Learned estimates of DFT results for possibly hypothetical materials (not first-principles results):

[an ML model of the study of adsorption in HSE06 (starting from r2SCAN's structures)] LuThTa2FeSi6C4 (C2/m), (20-1) surface: DFT-HSE06 adsorption energy of atomic nitrogen = -0.76 eV
[ML-HSE06 hybrid DFT] Ru₂ZnSi (No. 63): estimated band gap = 0.00 eV
[ML-r2SCAN meta-GGA] PaTe (No. 225), (211)-oriented surface: surface energy σ = 0.86 J m⁻²
[ML-r2SCAN meta-GGA] AgZnInSe₃ (No. 2): G = 16.6 GPa
[ML-r2SCAN meta-GGA] Cr₃PdAu (No. 8), (010)-oriented surface: surface energy σ = 1.74 J m⁻²
[ML-r2SCAN meta-GGA] Mn2Mg5Ga (Pbam): estimated band gap = 0.00 eV
[ML-HSE06 hybrid DFT] VAuOS (No. 17): estimated band gap = 0.41 eV
[ML-PBEsol + SOC] LaAu5 (F-43m): ρ(300 K) = 69 micro-ohm cm